Surrogate-model predictions

Calculations on an AlB2-type yttrium disilicide (10-11)/cubic copper niobium selenide (110) junction with estimated r2SCAN+rVV10 (remark: this method failed a lab check: work of separation) yield a work of separation of 0.92 J/m^2.

With estimated r2SCAN+rVV10, we obtain for a hexagonal copper(II) sulfide (0001)/hexagonal aluminum nitride (10-10) junction (remark: this method failed a lab check: work of separation) a work of separation of 1.6 J/m^2.

With estimated r2SCAN+rVV10, we obtain for R-3m B13C2(0001) on Fd-3m NdPt2(111) a work of separation of 4.59 J/m^2.

Calculations on a cubic lutetium titanate (110)/pyrochlore lutetium stannate (110) junction with estimated r2SCAN+rVV10 yield a work of separation of 1.74 J/m^2.

With estimated r2SCAN+rVV10, we obtain for P6/mmm YB2(11-20) on Pm-3m MgPd(111) a work of separation of 2.76 J/m^2.

Calculations on P4/nmm PrOCl(001) on Pbca PdS2(001) with estimated r2SCAN+rVV10 yield a work of separation of 0.37 J/m^2.

With estimated r2SCAN+rVV10, we obtain for R-3m RbErO2(10-14) on I41/a SrWO4(112) a work of separation of 0.88 J/m^2.

With estimated r2SCAN+rVV10, we obtain for osmium (0001)/diamond-structured carbon (111) (remark: this method failed its lab check) a work of separation of 2.68 J/m^2.